compound, functional, remark, result
"GaP/AlAs interface, (001) orientation, at the in-plane lattice constant of Ge0.90625Sn0.09375", ML-HSE06 + spin-orbit coupling, this method failed a lab check, valence-band offset (GaP minus AlAs) 0.35 eV
"In0.3125Ga0.6875As0.75Sb0.25/InAs interface, (001) orientation, at the in-plane lattice constant of GaAs", ML-HSE06 + spin-orbit coupling, this method failed a lab check, valence-band offset (In0.3125Ga0.6875As0.75Sb0.25 minus InAs) 0.18 eV
"AlSb/InxAl1−xP (x = 0.6875) interface, (110) orientation, at the in-plane lattice constant of AlSb", ML-HSE06 + spin-orbit coupling, this method failed a lab check, valence-band offset (AlSb minus In0.6875Al0.3125P) 0.41 eV
In0.4375Al0.5625As0.4375P0.5625/In0.1875Al0.8125As0.6875Sb0.3125 on InAs(001), ML-HSE06 + spin-orbit coupling, this method failed a lab check, valence-band offset (In0.4375Al0.5625As0.4375P0.5625 minus In0.1875Al0.8125As0.6875Sb0.3125) -0.25 eV
"InAs1−xPx (x = 0.5625)/InxAl1−xP (x = 0.125) interface, (001) orientation, at the in-plane lattice constant of In0.25Al0.75P", ML-HSE06 + spin-orbit coupling, this method failed a lab check, valence-band offset (InAs0.4375P0.5625 minus In0.125Al0.875P) 1.00 eV
Al0.75Ga0.25P/Al0.8125Ga0.1875As on Al0.5625Ga0.4375P(001), ML-HSE06 + spin-orbit coupling, this method failed a lab check, valence-band offset (Al0.75Ga0.25P minus Al0.8125Ga0.1875As) -0.68 eV
In0.4375Ga0.5625As0.1875P0.8125/Si0.8125Ge0.1875 on GaAs(001), ML-HSE06 + spin-orbit coupling, this method failed a lab check, valence-band offset (In0.4375Ga0.5625As0.1875P0.8125 minus Si0.8125Ge0.1875) -0.30 eV
In0.125Al0.375Ga0.5N/Al0.4375Ga0.5625N on GaN(0001), ML-HSE06 + spin-orbit coupling, this method failed a lab check, valence-band offset (In0.125Al0.375Ga0.5N minus Al0.4375Ga0.5625N) 0.19 eV
"InxAl1−xAs (x = 0.1875)/AlxGa1−xAs (x = 0.9375) interface, (001) orientation, at the in-plane lattice constant of InP", ML-HSE06 + spin-orbit coupling, this method failed a lab check, valence-band offset (In0.1875Al0.8125As minus Al0.9375Ga0.0625As) 0.01 eV
"Hg0.3125Zn0.5Mg0.1875Se/In0.5625Al0.4375As0.4375P0.5625 interface, (001) orientation, at the in-plane lattice constant of InP", ML-HSE06 + spin-orbit coupling, this method failed a lab check, valence-band offset (Hg0.3125Zn0.5Mg0.1875Se minus In0.5625Al0.4375As0.4375P0.5625) -0.32 eV
"GaP/In0.25Ga0.75As0.5P0.5 interface, (001) orientation, at the in-plane lattice constant of GaP", ML-HSE06 + spin-orbit coupling, this method failed a lab check, valence-band offset (GaP minus In0.25Ga0.75As0.5P0.5) -0.51 eV
CdS0.375Se0.625/Al0.8125Ga0.1875As0.1875Sb0.8125 on GaSb(001), ML-HSE06 + spin-orbit coupling, this method failed a lab check, valence-band offset (CdS0.375Se0.625 minus Al0.8125Ga0.1875As0.1875Sb0.8125) -1.25 eV
"InAs/In0.25Ga0.75As0.5625Sb0.4375 interface, (001) orientation, at the in-plane lattice constant of AlAs0.375Sb0.625", ML-HSE06 + spin-orbit coupling, this method failed a lab check, valence-band offset (InAs minus In0.25Ga0.75As0.5625Sb0.4375) -0.29 eV
"GaSb/InxAl1−xAs (x = 0.8125) interface, (110) orientation, at the in-plane lattice constant of InP", ML-HSE06 + spin-orbit coupling, this method failed a lab check, valence-band offset (GaSb minus In0.8125Al0.1875As) 0.87 eV
In0.1875Ga0.8125As0.6875Sb0.3125/ZnTe on In0.0625Ga0.9375P(001), ML-HSE06 + spin-orbit coupling, this method failed a lab check, valence-band offset (In0.1875Ga0.8125As0.6875Sb0.3125 minus ZnTe) 0.24 eV
"Ge/InxAl1−xP (x = 0.625) interface, (001) orientation, at the in-plane lattice constant of GaAs", ML-HSE06 + spin-orbit coupling, this method failed a lab check, valence-band offset (Ge minus In0.625Al0.375P) 1.14 eV